Learned estimates of DFT results for known or invented materials (not simulated directly).

When a cubic LaPt2(111)/hexagonal Hf3Al3C5(0001) junction is calculated with ML-r2SCAN+rVV10, the contact potential is 0.57 eV.
When cubic Ta6Hf (P2_13) is calculated with ML-DFT (r2SCAN), the elastic constant (C11) is 272 GPa.
We ran ML-DFT (r2SCAN) on monoclinic LaZn2Cu2 (C2/m) and found that its Poisson ratio is 0.369.
We ran ML-DFT (r2SCAN) on Hf3Ir2Au (Cmmm) and found that its rms Fermi velocity is 5.04 ×10⁵ m/s.
We ran ML-HSE06 + SOC on the SiGe (Ge fraction 0.90625)/Co interface (substrate: Si0.5Ge0.5(001)) and found that its predicted first layer's gap is 0.76 eV.
We ran ML-DFT (r2SCAN) on cubic NiPt3Os4Ir4Cr3Al (P-43m) and found that its volume is 13.9 Å³ per atom.
We ran ML-DFT (r2SCAN) on trigonal VRuRh (P3m1) and found that its resistivity times mean free path along worst axis is 19.4 ×10⁻¹⁶ Ω m².
When trigonal Ca4HoCr2SnO10 (P3m1) is calculated with ML-r2SCAN+U, the mean sound speed is 3.96 km/s.
We ran ML-DFT (r2SCAN) on monoclinic RbNaGeO3 (Cm) and found that its total infrared intensity is 2346 km/mol.
When hexagonal YbCuAl (P6_3/mmc) is calculated with ML-DFT (r2SCAN), the daylight through a 10 nm film is 34.4 %.
When BaIn2Si2 (C2/m) is calculated with ML-r2SCAN+rVV10, the Debye temperature is 247 K.
We ran ML-r2SCAN+rVV10 shifted to the HSE06 gap on rhombohedral InAg3Te3 (R-3) and found that its birefringence at long wavelengths is 0.266.